* ZnTe (001) covered by Ta₂Ni: ML-r2SCAN with HSE06 band edges (remark: this method failed a lab check) Schottky barrier to the conduction band 1.48 eV
* c-BN (001) covered by PdSn₃: ML-r2SCAN with HSE06 band edges (remark: this method failed a lab check) Schottky barrier to the conduction band 3.29 eV
* Cd₂SeTe (110) covered by Ni₃Si: ML-r2SCAN with HSE06 band edges (remark: this method failed a lab check) Schottky barrier to the conduction band -0.16 eV
* LaSi on Ge(001): ML-r2SCAN with HSE06 band edges (remark: this method failed a lab check) Schottky barrier to the conduction band 0.32 eV
* ZnO (000-1) covered by ZrZn₂: ML-r2SCAN with HSE06 band edges (remark: this method failed a lab check) Schottky barrier to the conduction band 0.21 eV
* AlN (0001) covered by Dy: ML-r2SCAN with HSE06 band edges (remark: this method failed a lab check; 4f levels left out) Schottky barrier to the conduction band 2.01 eV
* In₂AsP (001) covered by HfAl₃: ML-r2SCAN with HSE06 band edges (remark: this method failed a lab check) Schottky barrier to the conduction band -0.14 eV
* GaSb (110) covered by Pt₃Si: ML-r2SCAN with HSE06 band edges (remark: this method failed a lab check) Schottky barrier to the conduction band 0.38 eV
* AlN (0001) covered by Ca₂In: ML-r2SCAN with HSE06 band edges (remark: this method failed a lab check) Schottky barrier to the conduction band 2.40 eV
* CdZnTe₂ (001) covered by VRh₃: ML-r2SCAN with HSE06 band edges (remark: this method failed a lab check) Schottky barrier to the conduction band 0.92 eV
* Cu on AlGaN2(000-1): ML-r2SCAN with HSE06 band edges (remark: this method failed a lab check) Schottky barrier to the conduction band 2.81 eV
* Ag3In on GaAs(110): ML-r2SCAN with HSE06 band edges (remark: this method failed a lab check) Schottky barrier to the conduction band 0.82 eV
* GaN (10-10) covered by YPt₂: ML-r2SCAN with HSE06 band edges (remark: this method failed a lab check) Schottky barrier to the conduction band 1.44 eV
* β-Ga₂O₃ (001) covered by YZn₁₂: ML-r2SCAN with HSE06 band edges (remark: this method failed a lab check) Schottky barrier to the conduction band 0.25 eV
* 3C-SiC (001) covered by Nb₃Pt: ML-r2SCAN with HSE06 band edges (remark: this method failed a lab check) Schottky barrier to the conduction band 0.46 eV
* BP (110) covered by LaRh₂: ML-r2SCAN with HSE06 band edges (remark: this method failed a lab check) Schottky barrier to the conduction band 1.34 eV
* SiGe (001) covered by WMo₄: ML-r2SCAN with HSE06 band edges (remark: this method failed a lab check) Schottky barrier to the conduction band 0.67 eV
* WNi4 on ZnTe(001): ML-r2SCAN with HSE06 band edges (remark: this method failed a lab check) Schottky barrier to the conduction band 1.49 eV
* HfGa3 on diamond(001): ML-r2SCAN with HSE06 band edges (remark: this method failed a lab check) Schottky barrier to the conduction band 4.04 eV
* c-BN (001) covered by Zr₆FeAl₂: ML-r2SCAN with HSE06 band edges (remark: this method failed a lab check) Schottky barrier to the conduction band 3.21 eV
* GaAs (110) covered by WN: ML-r2SCAN with HSE06 band edges (remark: this method failed a lab check) Schottky barrier to the conduction band 0.47 eV
* ErSb on In2AsP(001): ML-r2SCAN with HSE06 band edges (remark: this method failed a lab check; 4f levels left out) Schottky barrier to the conduction band -0.15 eV
* AlGaSb₂ (001) covered by Fe: ML-r2SCAN with HSE06 band edges (remark: this method failed a lab check) Schottky barrier to the conduction band 0.51 eV
* 6H-SiC (000-1) covered by CaAu₅: ML-r2SCAN with HSE06 band edges (remark: this method failed a lab check) Schottky barrier to the conduction band 0.94 eV